* monoclinic AlWO<sub>2</sub>Cl<sub>4</sub> [C2/m]: ML-r2SCAN+U+rVV10 estimated VBM–CBM gap 2.22 eV
* monoclinic CoN<sub>2</sub> [P2<sub>1</sub>/c]: ML-PBEsol estimated VBM–CBM gap 0.00 eV
* tetragonal MgZnSe<sub>2</sub> [P-4m2]: ML-r2SCAN estimated VBM–CBM gap 2.46 eV
* orthorhombic CaTiSi<sub>4</sub> [Pbam]: ML-r2SCAN estimated VBM–CBM gap 0.00 eV
* C13H13NO2S [P-1]: ML-r2SCAN+U estimated VBM–CBM gap 3.18 eV
* orthorhombic AgNiPtO<sub>4</sub> [Imma]: ML-r2SCAN+U estimated VBM–CBM gap 0.00 eV
* tetragonal Cs<sub>2</sub>TlMn<sub>2</sub>Cl<sub>7</sub> [I4/mmm]: ML-r2SCAN+rVV10 estimated VBM–CBM gap 3.85 eV
* Cs3Rb5(SH)4I4 [R3m]: ML-r2SCAN+rVV10 estimated VBM–CBM gap 3.83 eV
* trigonal K<sub>2</sub>Ga<sub>2</sub>O(BO<sub>3</sub>)<sub>2</sub> [P321]: ML-r2SCANh estimated VBM–CBM gap 5.49 eV
* tetragonal AgPdNbO<sub>4</sub> [I4/mmm]: ML-r2SCAN estimated VBM–CBM gap 0.06 eV
* triclinic Cu<sub>2</sub>WMoO<sub>8</sub> [P1]: ML-r2SCAN estimated VBM–CBM gap 1.03 eV
* trigonal Sc<sub>2</sub>ZrCoCu<sub>2</sub>Ga<sub>3</sub> [P3m1]: ML-r2SCAN estimated VBM–CBM gap 0.00 eV
* monoclinic CaHf<sub>2</sub>Pd<sub>2</sub>Au<sub>9</sub> [Pc]: ML-r2SCAN estimated VBM–CBM gap 0.00 eV
* Mg2AuC [R-3m]: ML-r2SCAN estimated VBM–CBM gap 0.00 eV
* cubic Zr<sub>6</sub>NiAl [Pm-3]: ML-r2SCAN estimated VBM–CBM gap 0.00 eV
* cubic In<sub>6</sub>Te<sub>11</sub>Se<sub>4</sub> [P-43n]: ML-r2SCAN estimated VBM–CBM gap 1.32 eV
* monoclinic Cu<sub>2</sub>Ni<sub>2</sub>Mo<sub>3</sub>O<sub>12</sub> [C2/c]: ML-r2SCAN+U estimated VBM–CBM gap 1.38 eV
* cubic Au<sub>6</sub>SiGeSe<sub>8</sub> [F-43m]: ML-r2SCAN estimated VBM–CBM gap 0.00 eV
* tetragonal Ce<sub>8</sub>Gd<sub>2</sub>O<sub>19</sub> [P-4m2]: ML-r2SCAN+U estimated VBM–CBM gap 2.07 eV
* trigonal GeSbSe [P-3m1]: ML-r2SCAN estimated VBM–CBM gap 0.00 eV
* tetragonal CaRhAlO<sub>4</sub> [P4<sub>1</sub>22]: ML-r2SCAN estimated VBM–CBM gap 2.08 eV
* monoclinic Th<sub>4</sub>Ga [P2/c]: ML-r2SCAN estimated VBM–CBM gap 0.00 eV
* triclinic LuAlSiO<sub>5</sub> [P-1]: ML-r2SCAN estimated VBM–CBM gap 5.97 eV
* orthorhombic SeBrCl [Cmcm]: ML-r2SCAN+rVV10 estimated VBM–CBM gap 0.77 eV
* tetragonal NiPt<sub>3</sub>Cu<sub>4</sub> [I4/mmm]: ML-r2SCAN estimated VBM–CBM gap 0.00 eV
* YAs2Al3 [C2/m]: ML-r2SCAN estimated VBM–CBM gap 0.00 eV
* Ni2MnSiO6 [R3]: ML-r2SCAN+U estimated VBM–CBM gap 1.70 eV
* La2HfCu2Pd27Au4 [P3m1]: ML-r2SCAN estimated VBM–CBM gap 0.00 eV
* orthorhombic In<sub>4</sub>P<sub>2</sub>Te<sub>3</sub> [Imm2]: ML-r2SCAN+rVV10 estimated VBM–CBM gap 0.30 eV
* Ba7P3N [Cmcm]: ML-r2SCAN+rVV10 estimated VBM–CBM gap 0.00 eV
* monoclinic HfTa<sub>2</sub>Si<sub>2</sub> [Cm]: ML-r2SCAN estimated VBM–CBM gap 0.00 eV
* monoclinic Co<sub>2</sub>Ir<sub>2</sub>Pt<sub>3</sub> [C2/m]: ML-r2SCAN estimated VBM–CBM gap 0.00 eV